CNiSc3 (space group Pm-3m) / ML-DFT (r2SCAN) / electrical resistivity at 300 K: 78 μΩ cm
AlNaSi (space group P4/nmm) / ML-DFT (r2SCAN) / electrical resistivity at 300 K: 90 μΩ cm
Zr2Mn3Al6NiTe8 (space group Cm) / ML-DFT (r2SCAN) / electrical resistivity at 300 K: 102 μΩ cm
alpha-AlB4Ho / ML-DFT (r2SCAN) / electrical resistivity at 300 K: 13 μΩ cm
CuFeGa2PPd14 (space group P4/mmm) / ML-DFT (r2SCAN) / electrical resistivity at 300 K: 28 μΩ cm
In6Ga2Ni12Br3F (space group Imma) / ML-DFT (r2SCAN) / electrical resistivity at 300 K: 45 μΩ cm
Cu6Ge3Pt2SbTm4 (space group P4mm) / ML-DFT (r2SCAN) / electrical resistivity at 300 K: 26 μΩ cm
N5Ti6 (space group C2/m) / ML-DFT (r2SCAN) / electrical resistivity at 300 K: 40 μΩ cm
Ta4CoB (space group P42/mnm) / ML-DFT (r2SCAN) / electrical resistivity at 300 K: 101 μΩ cm
manganese (space group P63/mmc) / ML-DFT (r2SCAN) / electrical resistivity at 300 K: 43 μΩ cm
CNb4PSn (space group P-62m) / ML-DFT (r2SCAN) / electrical resistivity at 300 K: 48 μΩ cm
AsBi4Hg6Pd8 (space group Pmma) / ML-DFT (r2SCAN) / electrical resistivity at 300 K: 46 μΩ cm
CTi3N4 (space group Cmmm) / ML-DFT-PBEsol / electrical resistivity at 300 K: 33 μΩ cm
Ta2Zr (space group I4/mcm) / ML-PBEsol+SOC / electrical resistivity at 300 K: 83 μΩ cm
NbNi4Pd5Pt4Sm (space group Pmmm) / ML-DFT (r2SCAN) / electrical resistivity at 300 K: 24 μΩ cm
SrCd2 (space group Fddd) / ML-DFT (r2SCAN) / electrical resistivity at 300 K: 35 μΩ cm
CaPtZn (space group P-62m) / ML-PBEsol+SOC / electrical resistivity at 300 K: 18 μΩ cm
As2Mg3Rh9Ti2 (space group I4/mmm) / ML-DFT (r2SCAN) / electrical resistivity at 300 K: 21 μΩ cm
GaZr2 (space group I4/mcm) / ML-DFT (r2SCAN) / electrical resistivity at 300 K: 39 μΩ cm
AcLa3Mn8N12 (space group P42/mnm) / ML-DFT (r2SCAN) / electrical resistivity at 300 K: 126 μΩ cm
LaFe2Zn (space group R-3m) / ML-DFT (r2SCAN) / electrical resistivity at 300 K: 56 μΩ cm
Pd4Se (space group P-421c) / ML-DFT (r2SCAN) / electrical resistivity at 300 K: 56 μΩ cm
Tb2MgPd6Sc9 (space group P6/mmm) / ML-DFT (r2SCAN) / electrical resistivity at 300 K: 104 μΩ cm
CGe2RhTa3 (space group P-1) / ML-DFT (r2SCAN) / electrical resistivity at 300 K: 69 μΩ cm